Machine-learning estimates, not calculations

At the estimated HSE06 level, interstitial C next to interstitial Si in silicon shows a binding energy with the Fermi level at mid-gap of 3.1 eV.
At the ML-estimated HSE06 level, a N_O substitution next to a Mn atom at an interstitial site in polar orthorhombic HfO2 shows a neutral binding energy of 2.55 eV.
At the ML-estimated HSE06 level, Be substituting for Si paired with an interstitial K atom at nearest-neighbour distance in 3C-SiC (remark: shallow levels aren't counted) shows a transition level above valence band (0/-1) of 0.68 eV.
According to surrogate HSE06, the 1NN complex of the As-on-B substitution with the F-on-N substitution in h-BN [P63/mmc] (remark: shallow levels aren't counted) has a CBM-referenced depth of ε(+2/+1) of 3.53 eV.
According to surrogate HSE06, mobile interstitial Cr [+2] in fluorite CaF2 has an activation energy for migration of 2.03 eV.
At the surrogate HSE06 level, the nearest-neighbour pair of substitutional Cl on the O site and the Cu_Sn substitutional defect in rutile SnO2 (remark: shallow levels aren't counted) shows a thermodynamic +1/0 level above the valence band of 0.61 eV.
At the estimated r2SCAN level, migration of interstitial Si in WSe2 [P63/mmc] (bulk 2H, charge +2) shows a rate-limiting migration barrier of 1.26 eV.
At the ML-estimated HSE06 level, As on Mo's site next to As on S's site in 2H-MoS2 [P63/mmc] (remark: shallow levels aren't counted) shows an energy of the -1/-2 transition above the valence band top of 1.06 eV.
According to ML-predicted HSE06, a complex of a Zr_Zn substitution and interstitial Fe in InGaZnO4 [P2/m] (an ordered alloy) has a complex binding energy, Zr_Zn(+2) + Fe_i(0) → Zr_Zn–Fe_i(+2) of 0.17 eV.
At the ML-estimated HSE06 level, the Mg_Zr-K_i complex in monoclinic ZrO2 (remark: shallow levels aren't counted) shows a +1/-1 charge-state transition energy above the VBM of 1.13 eV.
At the ML-predicted HSE06 level, Ba in place of one Si atom next to a Nb_Si substitution in β-Si3N4 shows a binding energy (positive if they attract) (Ba_Si(-2) + Nb_Si(0) → Ba_Si–Nb_Si(-2)) of 0.57 eV.
At the surrogate HSE06 level, the first-neighbour pair formed by a vacant Al site and the As-on-Al substitution in wurtzite AlN shows a pair binding energy at total charge -3 of 0.56 eV.
At the estimated HSE06 level, B substituting for Y with the Zr_Y substitutional defect as its nearest neighbour in cubic Y2O3 [Ia-3] (remark: shallow levels aren't counted) shows a thermodynamic charge transition level (+1/-1) from the valence band of 4.88 eV.
According to estimated r2SCAN, vacancy-mediated As diffusion in BeO [P63mc] (wurtzite, on O's site, paired with a vacancy of O, charge -1) has a kinetic barrier to long-range diffusion of 4.89 eV.
According to surrogate HSE06, a complex of substitutional titanium on the gallium sublattice and a Co_i interstitial in wurtzite GaN has a binding energy (positive if they attract) (Fermi level at mid-gap) of -0.36 eV.
According to ML-predicted HSE06, a vacancy of Ge next to interstitial Fe in zinc-blende SiGe [F-43m] (an ordered alloy) has a binding energy of the complex formed via v_Ge(0) + Fe_i(0) → v_Ge–Fe_i(0) of 1.81 eV.
According to surrogate HSE06, a silicon atom occupying a carbon site paired with a tin atom occupying a carbon site in C [Fd-3m] has a binding energy (Fermi level at the valence band's top) of -1.79 eV.
At the ML-estimated HSE06 level, a nearest-neighbor pair of Zn substituting for Si and P on the Si site in quartz (SiO2) [P3221] (remark: shallow levels aren't counted) shows a -1/-3 charge-state transition energy above the VBM of 7.52 eV.
At the surrogate HSE06 level, a complex of the Fe_Al substitutional defect and the Mg-on-Al substitution at nearest-neighbour separation in theta-Al2O3 [C2/m] (remark: shallow levels aren't counted) shows a +2/+1 ionization level above the VBM of 0 eV.
At the ML-r2SCAN level, the -2 state of Zr on Zn moving with a neighbouring V_Zn in ZnSe (zinc-blende) shows a rate-limiting migration barrier of 1.68 eV.
According to estimated HSE06, substitutional Mg on the Zr site in the first coordination shell of Zn at a site normally held by Zr in HfZrO4 [Pc] (an ordered alloy) (remark: shallow levels aren't counted) has a E_C − ε(+1/0) of 5 eV.
According to surrogate HSE06, interstitial C in the +2 charge state in quartz-type GeO2 has a diffusion barrier of 1.41 eV.
At the estimated r2SCAN level, Sn in interstitial configuration [+2] in ZnTe [F-43m] (zinc-blende) shows an energy barrier for diffusion (excluding formation) of 0.97 eV.
At the surrogate HSE06 level, P on the As site next to Sn on the Ga site in zinc-blende GaAs [F-43m] shows a binding energy for P_As(0) + Sn_Ga(+1) → P_As–Sn_Ga(+1) of 0.01 eV.
According to ML-predicted HSE06, the nearest-neighbour pair of a single Se atom replacing O and one Zn atom in place of a host Ti atom in anatase (TiO2) has a neutral-state association energy of 2.61 eV.
According to estimated HSE06, Te on O's site next to interstitial H in litharge-type SnO has a stabilization energy of the pair in Te_O(0) + H_i(+1) → Te_O–H_i(+1) of 0.2 eV.
At the ML-estimated HSE06 level, the La_Mg-Co_i complex in rock-salt MgO shows a binding energy for La_Mg(+1) + Co_i(+3) → La_Mg–Co_i(+4) of -1.38 eV.
At the surrogate r2SCAN level, W_i with charge +2 in Ge [Fd-3m] (diamond-cubic) shows a long-range migration barrier of 1.08 eV.
At the estimated HSE06 level, a nearest-neighbor pair of interstitial N and a K interstitial in rhombohedral LaAlO3 [R-3c] (remark: shallow levels aren't counted) shows a thermodynamic +3/+2 level above the valence band of 1.24 eV.
At the surrogate HSE06 level, Ti occupying one Zn site and N on the O sublattice side by side in wurtzite ZnO shows a binding energy of the neutral pair of 2.59 eV.
At the surrogate HSE06 level, the first-neighbour pair formed by substitutional C on the In site and one Ga atom in place of a host P atom in zinc-blende InP [F-43m] shows a binding energy (positive if they attract) (C_In(+1) + Ga_P(-1) → C_In–Ga_P(0)) of 1.45 eV.
According to ML-HSE06, interstitial Pd atoms, q = +2 in Y3Al5O12 [Ia-3d] (garnet) has a hopping barrier for long-range diffusion of 0.96 eV.